Estimates, from a fitted model

# ML-estimated band gap [electron volts]; ML-estimated average volume per atom [Å³/atom]
Cu2HgSn0.8Si0.2S4, 1.1 21
Ta3LiS2O12, 4.1 13.3
half-Heusler BiPdLa, 0.06 27
MnZn2N2, 1.8 11.6
ZnNiS1.2O0.8, 1.6 14.8
GdSi66, 0.9 20
Gd1.2Sr2.7Mn0.3Co0.7O7.31, 1.5 14.0
NaSb2I7 (Fd-3m, #227), 1.9 41
La1.28Ti0.72O2.28N0.66 (Imma, #74), 2.4 13.5
As0.9Sb0.1PRu, 0.78 15.7
PdSeO, 1.1 16.6
Hg3Rb2Se4 (C2/c, #15), 2.0 30
MgC0.92P0.08O3, 6.4 9.5
BaAg1.9Cu0.1GeS4 (I-42m), 2.1 23
Dy0.84Lu0.16VO4, 3.7 13.4
Y2.2Gd0.8AgSnSe7 (P63, #173), 1.6 25